Estimates, from a fitted model

compound | ML-estimated Debye temperature [K]
LiEu2MoO6 (lithium europium molybdenum oxide) 410
Ge3S6SrTe 230
CrGa2As2 (chromium gallium arsenide) 290
Fe-Pt-Rh compound FePt3Rh 290
CMo2Si2Tb 420
Re3Ge6.61Ga0.39 430
Hf-Bi compound HfBi 200
Ga1.8Mg0.2O (gallium magnesium oxide) 350
Cd0.85Ca0.15Cl2 (cadmium calcium chloride) 190
LaAsRuS2 320
YbPdMg4 270
Mn1.505Fe0.645Ir5B2 (manganese iron iridium boride) (No. 127) 300
SrBi2 (Cmcm) 150
Cu4Eu2PSb4Yb 210
AsPt4Sb2 180
Ho2Ir2Pt3O10 330